Learned estimates of DFT results for real and hypothetical materials (not calculations)

| compound | space group | method | plasma frequency [eV] |
|---|---|---|---|
| ZrScN | Cm | ML-DFT-r2SCAN | 2.8 |
| InCrZrS3 | Cmcm | ML-DFT-r2SCAN | 1.7 |
| SnAu$_3$Sr$_2$ | Pmm2 | ML-r2SCAN+rVV10 | 4.4 |
| OsYb$_2$P$_6$ | Pbam | ML-DFT-r2SCAN | 1.4 |
| Nb$_3$TaC$_2$As$_2$ | P3m1 | ML-DFT-r2SCAN | 4.9 |
| La2RhAu3Ga4 | P-4m2 | ML-DFT-r2SCAN | 4.1 |
| Sc$_4$SiSbSe$_2$ | P2/m | ML-DFT-r2SCAN | 3.6 |
| W$_{30}$Ir$_{12}$Co$_8$Sr$_5$ | P$\bar{6}$m2 | ML-DFT-r2SCAN | 2.3 |
| Co$_2$MgLu$_3$ | P4/mmm | ML-DFT-r2SCAN | 3.7 |
| MgV2B2Ru5Rh9 | P4/mmm | ML-DFT-r2SCAN | 4.6 |
| AlAg$_3$N | Cmcm | ML-DFT-r2SCAN | 4.4 |
| PdSr$_3$O$_6$ | R$\bar{3}$ | ML-DFT-r2SCAN | 0.7 |